Machine-learning estimates, not calculations

## BaPd (111) grown on CuS (0001)
ML-r²SCAN+rVV10 results
work of separation W$_{sep}$: 1.66 J m⁻²

## Ni (111) in contact with YTaO$_{4}$ ($\bar{1}$11) (M′-fergusonite structure)
ML-r²SCAN+rVV10 results
remark: this method failed a lab check: a work of adhesion's change between two substrates
work of separation W$_{sep}$: 1.29 J m⁻²

## Nb$_{3}$S$_{4}$ (10$\bar{1}$0) grown on TaC (100)
ML-r²SCAN+rVV10 results
work of separation W$_{sep}$: 1.81 J m⁻²

## PtSi (100) grown on CuBSe$_{2}$ (101)
ML-r²SCAN+rVV10 results
remark: this method failed a lab check: work of separation
work of separation W$_{sep}$: 1.58 J m⁻²

## Yb (111) grown on AlPO$_{4}$ (0001)
ML-r²SCAN+rVV10 results
remark: this method failed a lab check: work of separation
work of separation W$_{sep}$: 2.17 J m⁻²

## Ga$_{2}$Te$_{5}$ (121) grown on PdSe$_{2}$ (001)
ML-r²SCAN+rVV10 results
work of separation W$_{sep}$: 0.32 J m⁻²

## NbAs (001) grown on NaTmS$_{2}$ (10$\bar{1}$4)
ML-r²SCAN+rVV10 results
remark: this method failed a lab check: work of separation
work of separation W$_{sep}$: 1.44 J m⁻²

## CuAu$_{3}$ (100) grown on MgB$_{2}$ (10$\bar{1}$1)
ML-r²SCAN+rVV10 results
work of separation W$_{sep}$: 2.73 J m⁻²

## Ir (100) grown on CuCrO$_{2}$ (01$\bar{1}$2)
ML-r²SCAN+rVV10 results
remark: this method failed a lab check: work of separation
work of separation W$_{sep}$: 2.19 J m⁻²

## AcH$_{2}$ (110) grown on Ti$_{2}$AlC (0001)
ML-r²SCAN+rVV10 results
work of separation W$_{sep}$: 1.43 J m⁻²

## Mg (0001) grown on SrTa$_{4}$O$_{11}$ (10$\bar{1}$2)
ML-r²SCAN+rVV10 results
remark: this method failed a lab check: work of separation
work of separation W$_{sep}$: 1.41 J m⁻²

## V$_{3}$Ge (110) grown on HfW$_{2}$ (111)
ML-r²SCAN+rVV10 results
work of separation W$_{sep}$: 5.79 J m⁻²

## Fm-3m NdS(100) on P63/mmc Cr2AlC(10-10)
ML-r²SCAN+rVV10 results
work of separation W$_{sep}$: 1.3 J m⁻²

## LaSb (100) grown on Ag (111)
ML-r²SCAN+rVV10 results
work of separation W$_{sep}$: 1.26 J m⁻²

## YPt$_{3}$ (100) grown on Ba$_{2}$ZnN$_{2}$ (001)
ML-r²SCAN+rVV10 results
remark: this method failed a lab check: work of separation
work of separation W$_{sep}$: 2.26 J m⁻²

## ZrSiSe (001) grown on Ta$_{2}$B (211)
ML-r²SCAN+rVV10 results
work of separation W$_{sep}$: 1.81 J m⁻²